{"formula": "glassy Al₂₉B₄₇H₂₄ (2.081 g/cc)", "xc": "ML-r²SCAN", "remark": "a learned potential made the glass", "static relative permittivity ε_r": 13.1}
{"formula": "Be5Si2N6", "sg": "C2/c", "xc": "ML-HSE06", "predicted bandgap [eV]": 5.29}